Estimates for ideal, clean interfaces

Ru(0001) on Pd2Si(10−11) (Fe2P structure) by ML-predicted r2SCAN+rVV10 (remark: this method has passed no lab check, and failed one on pairs that react) => work of separation W_sep 3.61 J/m²
film of tetragonal In(110) on tetragonal BaHI(001) by ML-predicted r2SCAN+rVV10 (remark: this method failed a lab check: work of separation) => work of separation W_sep 0.26 J/m²